Machine-learning estimates, not calculations

a hexagonal Nd(0001)/rhombohedral GaGeTe(0001) junction was studied in ML-estimated r2SCAN+rVV10 (remark: this method failed a lab check: work of separation), where its work of separation equals 1.1 J/m².

a hexagonal TiSe(10-10)/orthorhombic NiB(010) junction was studied in ML-estimated r2SCAN+rVV10, where its work of separation equals 1.49 J/m².

Within ML-estimated r2SCAN+rVV10, a cubic Pb(100)/rhombohedral CaCN2(11-20) junction (remark: this method failed a lab check: work of separation) is found to have a work of separation of 0.43 J/m².

a rhombohedral MoB2(10-14)/orthorhombic TaB(010) junction was studied in ML-estimated r2SCAN+rVV10, where its work of separation equals 4.58 J/m².

Within ML-estimated r2SCAN+rVV10, P63mc Ru7B3(11-20) on Pm-3n V3Ge(110) is found to have a work of separation of 6.37 J/m².

Within ML-estimated r2SCAN+rVV10, Cmce Ba2PdF6(100) on P4/nmm LaOBr(001) is found to have a work of separation of 0.91 J/m².

Within ML-estimated r2SCAN+rVV10, an orthorhombic LaRh(010)/cubic BaZrO3(110) junction (remark: this method failed a lab check: work of separation) is found to have a work of separation of 0.98 J/m².

Within ML-estimated r2SCAN+rVV10, a cubic LaPt2(110)/hexagonal Hf(0001) junction is found to have a work of separation of 4.18 J/m².